Estimates from a network trained on simulations for materials that may not exist (not first-principles results):

## Pt₆Pd₅NiCd₃ [Amm2, No. 38]
ML-r2SCAN meta-GGA results
cohesive energy with SOC: 4.18 eV atom⁻¹

## KSbF6 [R-3]
ML-r2SCAN meta-GGA results
cohesive energy with SOC: 3.86 eV atom⁻¹

## Zr6Nb2W2N11 [Cm]
ML-r2SCAN meta-GGA results
cohesive energy with SOC: 6.92 eV atom⁻¹

## SnPdSe₄ [Cmc2₁, No. 36]
ML-r²SCAN+rVV10 results
cohesive energy with SOC: 3.38 eV atom⁻¹

## Sr2AsI [R-3m]
ML-r²SCAN+rVV10 results
cohesive energy with SOC: 3.73 eV atom⁻¹

## Zn₁₀V₂YLa₁₄ [Pbcn, No. 60]
ML-r2SCAN meta-GGA results
cohesive energy with SOC: 3.26 eV atom⁻¹

## TlTc2H2Br12 [P63/mmc]
ML-r²SCAN+rVV10 results
cohesive energy with SOC: 2.58 eV atom⁻¹

## Ga₂Pd₂Mg₂In [R3̄m, No. 166]
ML-r2SCAN meta-GGA results
cohesive energy with SOC: 3.25 eV atom⁻¹

## Sc9SnSb3Te10 [P2/m]
ML-r²SCAN+rVV10 results
cohesive energy with SOC: 4.32 eV atom⁻¹

## MnCaAs [P2₁/m, No. 11]
ML-r2SCAN meta-GGA results
cohesive energy with SOC: 3.64 eV atom⁻¹

## Rb₆SeS₂ [P31m, No. 157]
ML-r²SCAN+rVV10 results
cohesive energy with SOC: 2.69 eV atom⁻¹

## Bi₂SnGa [R3m, No. 160]
ML-r²SCAN+rVV10 results
cohesive energy with SOC: 2.48 eV atom⁻¹

## In₂CuBa₄Sb₈ [I4̄2m, No. 121]
ML-r²SCAN+rVV10 results
cohesive energy with SOC: 3.40 eV atom⁻¹

## In₅IrPr [P4/mmm, No. 123]
ML-r2SCAN meta-GGA results
cohesive energy with SOC: 3.58 eV atom⁻¹

## Al₃Pd₄Ca [P4/mmm, No. 123]
ML-r2SCAN meta-GGA results
cohesive energy with SOC: 4.47 eV atom⁻¹

## SrGeSn₂ [Ama2, No. 40]
ML-r2SCAN meta-GGA results
cohesive energy with SOC: 3.27 eV atom⁻¹

## Si2Ge3As6P4 [P-1]
ML-r²SCAN+rVV10 results
cohesive energy with SOC: 3.66 eV atom⁻¹

## Pt₂La₅N₂ [Ima2, No. 46]
ML-r²SCAN+rVV10 results
cohesive energy with SOC: 5.80 eV atom⁻¹

## GeHg [P4/mmm, No. 123]
ML-r2SCAN meta-GGA results
cohesive energy with SOC: 1.91 eV atom⁻¹

## LaMg2Cu2Sn2 [Amm2]
ML-r2SCAN meta-GGA results
cohesive energy with SOC: 3.38 eV atom⁻¹

## Hf2MgBi [P4/mmm]
ML-r²SCAN+rVV10 results
cohesive energy with SOC: 4.12 eV atom⁻¹

## Ga₂Ni₂FeMnTi₂ [P4̄m2, No. 115]
ML-r2SCAN meta-GGA results
cohesive energy with SOC: 4.40 eV atom⁻¹

## V2CrIr9 [P4/mmm]
ML-r2SCAN meta-GGA results
cohesive energy with SOC: 6.30 eV atom⁻¹

## BeK₂GeTe₄ [I4̄2m, No. 121]
ML-r²SCAN+rVV10 results
cohesive energy with SOC: 2.99 eV atom⁻¹